Estimates, from a fitted model

Columns: ML-estimated ε_0; ML-estimated dielectric constant ε_∞; ML-estimated bulk modulus K [gigapascals]; ML-estimated thermal conductivity [W/m·K]; ML-estimated formation enthalpy [eV per atom]
In0.97AgSn0.03O2: 9.7 4.74 130 5.3 -1.25
Ni3O4: 9.2 6.2 170 10.2 -1.12
Sr5LaNb5O19: 44.8 4.35 120 1.14 -3.24
Cr2P3H11O13: 5.2 2.61 31 2.27 -1.57
AsCa2O6Yb: 14.5 3.35 130 3.94 -3.02
Ca2Ga8WO17: 16.3 3.36 120 2.40 -2.42
LiCeP4O11.52S0.48: 6.5 2.56 54 2.81 -2.72
Eu4Ti3O10: 53 6.3 160 2.98 -3.46
Pnma GdTiNbO6: 35.9 5.0 150 2.06 -3.34
Cs2NaPO4: 8.1 2.60 39 0.80 -2.49
HfPbO4: 20.1 4.98 180 6.3 -2.37
MnAgF3: 9.8 2.53 77 1.72 -2.23
Cm Sr4LaB3O10: 11.2 3.03 90 1.49 -3.24
Ca0.86Sr0.14MnO3: 37.9 7.1 180 2.82 -2.58
Ba2EuTaO6: 36.1 4.30 130 3.05 -3.44
ZnPtN2: 17.2 11.8 190 24.9 0.09
MgH2Ir2O4: 10.2 5.9 140 6.6 -1.22
As2O2(Se2O5)(SeO3)2: 8.5 3.51 34 4.10 -1.05
Ti0.51Sn0.49PbO3: 802 6.1 110 2.40 -2.07
Zn2O: 11.3 6.5 79 8.3 -0.97
LiCl0.8I0.2: 12.1 2.96 28 1.40 -1.95
Tb0.04Bi0.96VO4: 35.5 5.6 80 1.82 -2.00
Mn0.94Zn0.06Sc2Se4: 14.5 7.1 67 2.83 -1.60
Ba2DyNb0.8Ta0.2Cr0.018O6.04: 38.0 4.48 150 2.46 -3.42